Surrogate-model predictions

{"compound": "Pm(0001) [P6_3/mmc]/InGaSb2(112) [P-4m2] [zincblende (110)]", "method": "estimated r²SCAN+rVV10", "remark": "this method failed a lab check: work of separation", "interfacial work of separation [J/m^2]": 2.01}
{"compound": "copper tantalum telluride (110) [P-43m]/strontium stannate (010) [Pnma]", "method": "estimated r²SCAN+rVV10", "interfacial work of separation [J/m^2]": 0.6}
{"compound": "B-terminated molybdenum diboride (0001)–beryllium(0001) interface", "method": "estimated r²SCAN+rVV10", "remark": "this method has passed no lab check, and failed one on pairs that react", "interfacial work of separation [J/m^2]": 2.92}
{"compound": "YPt2(110) [Fd-3m]/calcium(110) [Fm-3m]", "method": "estimated r²SCAN+rVV10", "interfacial work of separation [J/m^2]": 2.68}
{"compound": "bismuth(0001) [R-3m]/Ni2In3(10-10) [P-3m1]", "method": "estimated r²SCAN+rVV10", "interfacial work of separation [J/m^2]": 1.08}
{"compound": "CoPt(001) [P4/mmm]/Ru5Si3(010) [Pbam]", "method": "estimated r²SCAN+rVV10", "interfacial work of separation [J/m^2]": 4.42}
{"compound": "P4/mmm FePt(101) on Fm-3m Au(110)", "method": "estimated r²SCAN+rVV10", "interfacial work of separation [J/m^2]": 2.59}
{"compound": "Pm-3m CsPbBr3(100) on I4/mmm Ba2ZnN2(001)", "method": "estimated r²SCAN+rVV10", "interfacial work of separation [J/m^2]": 0.85}
{"compound": "Ta2Te3(20-1) [C2/m]/Nb3Si2(100) [P4/mbm]", "method": "estimated r²SCAN+rVV10", "interfacial work of separation [J/m^2]": 1.73}
{"compound": "neodymium monoselenide (100) [Fm-3m]/aluminum(100) [Fm-3m]", "method": "estimated r²SCAN+rVV10", "interfacial work of separation [J/m^2]": 1.32}
{"compound": "Ca-terminated calcium stannate (010)–calcium(111) interface", "method": "estimated r²SCAN+rVV10", "remark": "this method failed a lab check: a work of adhesion's change between two substrates", "interfacial work of separation [J/m^2]": 1.29}
{"compound": "thorium monoselenide (100) [Fm-3m]/YPd3(111) [Pm-3m]", "method": "estimated r²SCAN+rVV10", "interfacial work of separation [J/m^2]": 2.08}
{"compound": "P6/mmm TiB2(0001) on I41/amd TiO2(101)", "method": "estimated r²SCAN+rVV10", "remark": "this method failed a lab check: work of separation", "interfacial work of separation [J/m^2]": 3.32}
{"compound": "niobium diboride (10-11) [P6/mmm]/scandium monosilicide (111) [Cmcm]", "method": "estimated r²SCAN+rVV10", "interfacial work of separation [J/m^2]": 2.79}
{"compound": "gallium phosphide (110) [F-43m]/cobalt sulfarsenide (010) [Pca2_1]", "method": "estimated r²SCAN+rVV10", "interfacial work of separation [J/m^2]": 0.82}
{"compound": "P6/mmm HfB2(10-11) on P63/mmc Tl(0001)", "method": "estimated r²SCAN+rVV10", "interfacial work of separation [J/m^2]": 1.56}
{"compound": "silicon carbide (100) [F-43m]/sodium bromide (100) [Fm-3m]", "method": "estimated r²SCAN+rVV10", "interfacial work of separation [J/m^2]": 1.07}
{"compound": "TaNi2(001) [I4/mmm]/TiW(100) [Fd-3m] [bcc (100)]", "method": "estimated r²SCAN+rVV10", "interfacial work of separation [J/m^2]": 5.41}
{"compound": "dimolybdenum carbide (010) [Pbcn]/chromium(110) [Im-3m]", "method": "estimated r²SCAN+rVV10", "interfacial work of separation [J/m^2]": 4.26}
{"compound": "barium fluoride (110)–zinc(0001) interface", "method": "estimated r²SCAN+rVV10", "remark": "this method failed a lab check: a work of adhesion's change between two substrates", "interfacial work of separation [J/m^2]": 0.41}
{"compound": "P43212 SiO2(001) on P-421m BaSe3(001)", "method": "estimated r²SCAN+rVV10", "interfacial work of separation [J/m^2]": 1.92}
{"compound": "Al(111) on SiC(110) (zinc blende structure)", "method": "estimated r²SCAN+rVV10", "remark": "this method failed its lab check", "interfacial work of separation [J/m^2]": 2.59}
{"compound": "molybdenum disilicide (101) [I4/mmm]/calcium tungstate (001) [I4_1/a]", "method": "estimated r²SCAN+rVV10", "remark": "this method failed a lab check: work of separation", "interfacial work of separation [J/m^2]": 0.64}
{"compound": "strontium bismuth tantalate (100) [Cmc2_1]/strontium peroxide (001) [I4/mmm]", "method": "estimated r²SCAN+rVV10", "interfacial work of separation [J/m^2]": 0.64}
{"compound": "Ru2B3(10-11) [P6_3/mmc]/iron platinum (001) [P4/mmm]", "method": "estimated r²SCAN+rVV10", "interfacial work of separation [J/m^2]": 5.08}
{"compound": "CoAl(110) on BaF2(110) (fluorite structure)", "method": "estimated r²SCAN+rVV10", "remark": "this method failed a lab check: a work of adhesion's change between two substrates", "interfacial work of separation [J/m^2]": 0.46}
{"compound": "Ti3B4(001) [Immm]/dimolybdenum nitride (100) [I4_1/amd]", "method": "estimated r²SCAN+rVV10", "interfacial work of separation [J/m^2]": 3.56}
{"compound": "IrGe(001) [Pnma]/tantalum pentoxide (100) [C2/c]", "method": "estimated r²SCAN+rVV10", "remark": "this method failed a lab check: work of separation", "interfacial work of separation [J/m^2]": 0.84}
{"compound": "P63/mmc Lu(0001) on Pnma BaH2(001)", "method": "estimated r²SCAN+rVV10", "remark": "this method failed a lab check: work of separation", "interfacial work of separation [J/m^2]": 1.4}
{"compound": "CuAu3(110) [Pm-3m]/zirconium monotelluride (10-10) [P-6m2]", "method": "estimated r²SCAN+rVV10", "interfacial work of separation [J/m^2]": 1.16}
{"compound": "Ti6O(10-10) [P-31c]/TbHg(111) [Pm-3m]", "method": "estimated r²SCAN+rVV10", "interfacial work of separation [J/m^2]": 3.37}
{"compound": "Ca-terminated calcium stannate (010)–iron(110) interface", "method": "estimated r²SCAN+rVV10", "remark": "this method failed a lab check: a work of adhesion's change between two substrates", "interfacial work of separation [J/m^2]": 1.18}